| Crystal | Space group | System | Functional | Remark | Result |
|---|---|---|---|---|---|
| a-SiO$_2$/(Dy,Ca)O$_x$/a-HfO$_2$ (Dy:Ca = 50:50 in the interlayer) | - | - | ML-r2SCAN | a learned potential made the glass; this method failed a lab check; the HfO2 is largely crystalline | V$_{th}$ shift -0.67 V |
| amorphous Mo78Al22 oxide | - | - | ML-r2SCAN with HSE06's shift | a learned potential made the glass; this method failed a lab check | estimated optical band gap (Tauc) 4.0 eV |
| amorphous Ge$_{0.2}$As$_{0.14}$Se$_{0.66}$ | - | - | ML-r2SCAN with HSE06's shift | a learned potential made the glass; this method failed a lab check | estimated optical band gap (Tauc) 1.7 eV |
| TlAlSb$_2$ | P$\bar{4}$m2, tetragonal | Sb$_{\mathrm{i}}$ defect | ML-r2SCAN+rVV10 with HSE06 band edges | further charges may be stable | donor level (0/+) above E$_v$ 0.4 eV |
| CuTiNbO5 | P21 | - | ML-r2SCAN | - | high-frequency relative permittivity 5.7 |
| Si$_2$Y$_2$O$_7$/single-layer MoSe$_2$ interface | - | - | ML-r2SCAN with hybrid band edges, after melting in r2SCAN | this method failed a lab check | conduction band step from the semiconductor to the insulator 2.5 eV |
| YAg on top of InAlAs$_2$(001) | - | - | ML-r2SCAN | - | interface energy E$_{int}$ -1.2 J/m2 |
| hafnium pyrophosphate (HfP$_2$O$_7$) | P2$_1$, monoclinic | (001) face | ML-r2SCAN | - | ionization potential (IP) 8.6 eV |